Estimates for ideal, clean interfaces

## trigonal Ta<sub>2</sub>C(0001) on rhombohedral PrAlO<sub>3</sub>(11-20)
surrogate r2SCAN+rVV10 results
remark: this method failed a lab check: work of separation
work of interfacial separation: 2.4 J m⁻²